Estimates for ideal, clean interfaces

cubic NiMnSb(111) on a face-centered cubic Pd(100) substrate was studied in surrogate r2SCAN+rVV10, where its W_sep equals 4.2 J/m^2.

P4/mmm MnPt(110) on P63/mmc YSF(0001) was studied in surrogate r2SCAN+rVV10 (remark: this method failed a lab check: work of separation), where its W_sep equals 1 J/m^2.

Within surrogate r2SCAN+rVV10, tetragonal NbTe4(110) on a rhombohedral Ba3As2O8(01-15) substrate (remark: this method failed a lab check: work of separation) is found to have a W_sep of 0.33 J/m^2.

tetragonal TiGa3(001) on a tetragonal PdHg(101) substrate was studied in surrogate r2SCAN+rVV10, where its W_sep equals 2.47 J/m^2.

Within surrogate r2SCAN+rVV10, WC-type ZrTe(10-11) on a tetragonal PbTiO3(100) substrate (remark: this method failed a lab check: work of separation) is found to have a W_sep of 2.12 J/m^2.

R-3 BaSnF6(10-10) on Fm-3m SrSe(100) was studied in surrogate r2SCAN+rVV10, where its W_sep equals 0.35 J/m^2.

tetragonal Mo2N(101) on a cubic ZnTe(110) substrate was studied in surrogate r2SCAN+rVV10 (remark: this method failed a lab check: work of separation), where its W_sep equals 2.07 J/m^2.

P-6m2 MoP(0001) on Fm-3m CaF2(111) was studied in surrogate r2SCAN+rVV10 (remark: this method failed a lab check: work of separation), where its W_sep equals 0.85 J/m^2.